Machine-learning estimates, not calculations

zinc-blende GaAs, complex of Ga at an As site and Y at a Ga site | estimated HSE06 | energy released by the reaction Ga_As(0) + Y_Ga(0) → Ga_As–Y_Ga(0): 0.33 eV
β-Si3N4, Ti on Si's site next to Zr on Si's site | ML-estimated HSE06 | binding energy (positive if they attract) (Ti_Si(-1) + Zr_Si(-1) → Ti_Si–Zr_Si(-2)): -0.01 eV